Learned estimates of DFT results for possibly hypothetical materials

triclinic C$_7$H$_9$N$_3$O$_2$ [No. 2], (214)-oriented surface, from the bulk band edges
functional: ML-r²SCAN
ionization potential: 5.78 eV

Sr$_3$Y gate on a-ZrO$_2$
functional: ML-r²SCAN
remark: a learned potential made the glass; this method failed a lab check
effective work function: 3.54 eV

cubic Nb$_3$Fe$_2$CoB [No. 227]
functional: ML-r²SCAN
estimated band gap: 0.00 eV

orthorhombic AuRu$_2$Co$_2$ [No. 35], (100)-oriented surface
functional: ML-r²SCAN
work function: 4.85 eV